## Ba₂GeSiAs₄ in I4̄, tetragonal, In incorporated on the Ba sublattice (In(Ba)), growth conditions most conducive to defect formation
ML-r2SCAN+rVV10 with HSE06 band edges results
remark: further charges may be stable
formation energy at the VBM for charge state +1: 1.02 eV

## Mg₂CdZn₂Te₅ in I4̄m2, tetragonal, H at an interstitial site (Hᵢ), growth conditions most conducive to defect formation
ML-r2SCAN+rVV10 with HSE06 band edges results
remark: further charges may be stable
formation energy at the VBM for charge state +1: 0.99 eV